Machine-learning estimates, not calculations

Calculations on R-3m TlErS2(0001) on C2/m Y2Si2O7(110) with ML-predicted r²SCAN+rVV10 yield a W$_{sep}$ of 0.2 J m-2. Calculations on a Co$_{2}$AlSi$_{2}$(01$\bar{1}$1)/V$_{3}$B$_{4}$(001) stack with ML-predicted r²SCAN+rVV10 yield a W$_{sep}$ of 4.1 J m-2. Calculations on P42/mnm MoO2(101) on P3121 GaPO4(10-10) with ML-predicted r²SCAN+rVV10 (remark: this method failed a lab check: work of separation) yield a W$_{sep}$ of 1.3 J m-2. Calculations on P6/mmm LaGa2(10-11) on P-6m2 ZrTe(11-20) with ML-predicted r²SCAN+rVV10 yield a W$_{sep}$ of 1.4 J m-2. Calculations on an AgScSe$_{2}$(0001)/Ag$_{2}$SiS$_{3}$(10$\bar{1}$) stack with ML-predicted r²SCAN+rVV10 yield a W$_{sep}$ of 0.7 J m-2. Calculations on Fm-3m TaN(100) on P4/nmm PrOI(001) with ML-predicted r²SCAN+rVV10 (remark: this method failed a lab check: work of separation) yield a W$_{sep}$ of 0.4 J m-2. With ML-predicted r²SCAN+rVV10, we obtain for a ZrB$_{2}$(0001)/FePt(001) stack a W$_{sep}$ of 5.7 J m-2. Calculations on a Zr$_{5}$Te$_{6}$(10$\bar{1}$0)/BaTe$_{2}$(101) stack with ML-predicted r²SCAN+rVV10 (remark: this method failed a lab check: work of separation) yield a W$_{sep}$ of 1.1 J m-2. With ML-predicted r²SCAN+rVV10, we obtain for a TmTl(110)/ErNiSb(110) stack (remark: this method failed a lab check: work of separation) a W$_{sep}$ of 2 J m-2. With ML-predicted r²SCAN+rVV10, we obtain for a Pb(100)/KCl(110) stack (remark: this method failed a lab check: work of separation) a W$_{sep}$ of 0.3 J m-2. Calculations on a Pt$_{3}$Si(110)/rhombohedral MoS$_{2}$(0001) stack with ML-predicted r²SCAN+rVV10 (remark: this method failed a lab check: work of separation) yield a W$_{sep}$ of 1.3 J m-2. Calculations on Cmc21 Ge2ON2(100) on Pnma Ca2SiO4(010) with ML-predicted r²SCAN+rVV10 yield a W$_{sep}$ of 2.9 J m-2. Calculations on Pm-3n Mo3Ga(111) on P6/mmm YGa2(11-20) with ML-predicted r²SCAN+rVV10 yield a W$_{sep}$ of 3.7 J m-2. Calculations on Pm-3n Mo3Ga(110) on Pm-3m HoRh(110) with ML-predicted r²SCAN+rVV10 yield a W$_{sep}$ of 3.8 J m-2. Calculations on Be(0001) on top of N-terminated Ta$_{2}$N(11$\bar{2}$1) (ε-Fe2N structure) with ML-predicted r²SCAN+rVV10 (remark: this method has passed no lab check, and failed one on pairs that react) yield a W$_{sep}$ of 2.7 J m-2. Calculations on Im-3m Nb(111) on P63/mmc Dy(0001) with ML-predicted r²SCAN+rVV10 yield a W$_{sep}$ of 3.1 J m-2.